Properties predicted by machine learning for known or invented materials.

β-TeO₃(101̄1) deposited on tetragonal Ba₂SnO₄(001) / ML-r2SCAN+rVV10 with HSE06 band edges / valence offset (film less substrate): -1.81 eV
Fm-3m Cs2TeCl6(110) on I41/a SrWO4(001) / ML-r2SCAN+rVV10 with HSE06 band edges / valence offset (film less substrate): 0.99 eV